compound	symmetry	theory	high-frequency dielectric constant
S1 Se5 Si3	No. 84	ML-HSE06	4.4
Cd1 In1 Li1 P2	No. 85	ML-r²SCAN and r²SCAN+rVV10	10